| Crystal | Space group | Case | Method | Remark | Result |
|---|---|---|---|---|---|
| amorphous zirconium hafnium aluminum oxynitride (Hf/(Zr+Hf+Al) = 0.24, Al/(Zr+Hf+Al) = 0.07, N/(N+O) = 0.3) | - | - | ML-r2SCAN+rVV10 | a learned potential made the glass | modulus of elasticity in tension 152 GPa |
| potassium metastannate (K₂SnO₃) | Pnma, No. 62 | - | ML-r2SCAN | - | effective mass of a hole (m*_h) 6.6 mₑ |
| NiGa₂Se₄ | P3̄m1, No. 164 | - | ML-r2SCAN | - | compression modulus 29.6 GPa |
| Li₆O₂(O₂) | C2, No. 5 | - | ML-r2SCAN | - | compression modulus 73 GPa |
| diamond(001) contacted by palladium diarsenide | - | - | ML-r2SCAN | - | interfacial energy 4.36 J m-2 |
| Pd6S | Pnma | (101) surface | an ML model of the study of adsorption in HSE06 (starting from r2SCAN's structures) | - | ΔE_C* (HSE06) 1.87 eV |
| 4H-SiC(0001̄) contacted by CaPb₃ | - | - | ML-r2SCAN with HSE06 band edges | this method failed a lab check | Schottky barrier to the conduction band 2.50 eV |
| largely disordered Re₃Ca on an a-HfO₂ substrate | - | - | ML-r2SCAN | a learned potential made the glass | unrelaxed W_sep 3.91 J m-2 |
| BaZn₂Sn₂O₇ | I4/mmm, No. 139 | - | ML-r2SCAN | - | electron effective mass m* 0.248 mₑ |
| tetragonal tin dioxide (101)/tetragonal copper gallium sulfide (101) heterojunction | - | - | ML-r2SCAN+rVV10 with HSE06 band edges | - | valence-band edge of SnO₂ above that of CuGaS₂ -2.38 eV |
| Y₂Zn₂Ga₃Ag₁₂ | P3̄m1, No. 164 | - | ML-r2SCAN | - | electrical resistivity at 300 K 24.5 μΩ·cm |
| Mg₂SnSiP₄ | I4̄, No. 82 | - | ML-r2SCAN | - | average lattice thermal conductivity κ_L at 300 K without isotope scattering (Boltzmann transport equation, r2SCAN) 19.2 W m⁻¹ K⁻¹ |
| Hg4TeS3 | Pmn21 | - | ML-HSE06 | - | estimated band gap E_g 0.14 eV |
| Ba3Y2O5Se | P4/mmm | at 300 K | ML-r2SCAN | - | k_L (no isotope scattering) 1.94 W m⁻¹ K⁻¹ |
| Sb3Sc on amorphous HfO2 | - | - | ML-r2SCAN | a learned potential made the glass | unrelaxed W_sep 1.76 J m-2 |
| NCoGe | P6̄2m, No. 189 | - | ML-r2SCAN, quasi-harmonic to first order | - | r2SCAN-calculated average linear thermal expansivity at T = 300 K 10.6 ppm/K |
| yttrium scandate/lead titanate heterojunction, pseudomorphic on Ca₀.₅Pb₀.₅SnO₃(001) | - | - | an ML model of a dielectric-dependent hybrid+SOC | this method failed a lab check | conduction-band edge of PbTiO₃ above that of YScO₃ -3.09 eV |
| Ba8Si8Se3S21 | R-3 | - | ML-r2SCAN+rVV10 | - | effective mass of a hole (m*_h) 3.9 mₑ |
| Sr₂La₄Ag₂Pd₂Se₄S₇ | Cmcm, No. 63 | T = 300 K | ML-r2SCAN+rVV10 | - | k_L (no isotope scattering) 1.13 W m⁻¹ K⁻¹ |
| a-Zn₀.₄₃Ga₀.₃₄Si₀.₂₃O₁.₄ | - | - | ML-r2SCAN+rVV10 | a learned potential made the glass | energy of formation from the elements -2.11 eV per atom |
| Cu4Fe2O5 | P4212 | - | ML-HSE06 | - | electronic dielectric constant 6.01 |
| amorphous Ag25Ti12Te54Se9 | - | - | ML-r2SCAN+rVV10 | a learned potential made the glass | energy of formation from the elements -0.15 eV per atom |
| indium monoselenide (0001) [P6̄m2] with a B2 TbMg(100) overlayer | - | - | ML-r2SCAN+rVV10 with HSE06 band edges | this method failed a lab check; 4f levels left out | Schottky barrier to the conduction band 0.77 eV |
| TiPtO₄ | Cmm2, No. 35 | temperature: 300 | ML-r2SCAN | - | average lattice thermal conductivity κ_L at 300 K without isotope scattering (Boltzmann transport equation, r2SCAN) 18.5 W m⁻¹ K⁻¹ |
| 6H-SiC(0001̄) contacted by PtTe | - | - | ML-r2SCAN with HSE06 band edges | this method failed a lab check | Schottky barrier to the conduction band 1.30 eV |
| bilayer PbBi₂S₄ | - | - | ML-r2SCAN+rVV10 | this method failed a lab check | work of adhesion 0.280 J m-2 |
| Mg₇PV₈O₁₆ | P1̄, No. 2 | - | ML-HSE06 | - | estimated band gap E_g 1.26 eV |
| Sb₄S₃ | R3̄m, No. 166 | (101̄1) face | ML-r2SCAN+rVV10 | - | work function 4.65 eV |
| K3RhF6 | Pn-3 | - | ML-r2SCAN | - | ΔH_f -2.64 eV per atom |
| Ti₃C₂Cl₂/1L-ZrSe₃ contact | - | - | ML-r2SCAN+rVV10 with HSE06 band edges | this method failed a lab check | Schottky barrier to the conduction band 0.40 eV |
| AlGaN₂(0001) contacted by hafnium disilicide | - | - | ML-r2SCAN | - | interfacial energy 0.55 J m-2 |
| monolayer MoSe2 on Cd(0001) | - | - | ML-r2SCAN+rVV10 with HSE06 band edges | this method failed a lab check | Schottky barrier to the conduction band 0.38 eV |